Surrogate-model predictions

* La₂TiO₅(001) grown on HfGeTe₄(010): surrogate r2SCAN+rVV10 ideal work of separation (W_sep) 0.63 J/m²
* P4/mbm Nb3Si2(110) on P6/mmm YCu5(10-10): surrogate r2SCAN+rVV10 ideal work of separation (W_sep) 3.52 J/m²